Estimates for ideal, clean interfaces

{"compound": "Fe(110) on a Rb₂PtCl₆(111) substrate", "method": "surrogate r²SCAN+rVV10", "remark": "this method failed a lab check: work of separation", "work of separation [J/m2]": 1.1}